# Properties predicted by machine learning for materials that may not exist (not calculations)

- BeMgSe2 in I-42d, tetragonal: ML-DD-RSH-CAM with spin-orbit coupling predicted band-gap energy 4.25 eV